RbY(SeO3)Br2 (P-1) was studied in ML-r2SCAN meta-GGA, where its static k value equals 7.3.

Cs4FeWO8 (P21/m) was studied in ML-r²SCAN+U and HSE06, where its static k value equals 7.6.

Within ML-r2SCAN meta-GGA, Sc2O2S (P6_3/mmc) is found to have a static k value of 16.2.

Ga3YO6 (Ia-3) was studied in ML-r²SCAN, with HSE06's ε∞, where its static k value equals 14.2.

Within ML-r2SCAN meta-GGA, SiSnMoO5F4 (P-1) is found to have a static k value of 7.9.

Cs2PaSe3 (C2/m) was studied in ML-r2SCAN meta-GGA, where its static k value equals 11.2.

Within ML-r2SCAN meta-GGA, Rb2SeO4 (Pnma) is found to have a static k value of 6.7.

LaSbO4 (I41/a) was studied in ML-r2SCAN meta-GGA, where its static k value equals 15.6.